Machine-learning estimates, not calculations

{"formula": "Pm-3m CoAl(110) on Pnma CaTiO3(001)", "xc": "surrogate r2SCAN+rVV10", "remark": "this method failed a lab check: work of separation", "work of separation [J/m²]": 1.18}
{"formula": "Ta₆S (001) (C2/c) on MoO₂ (100) (P2₁/c)", "xc": "surrogate r2SCAN+rVV10", "work of separation [J/m²]": 3.26}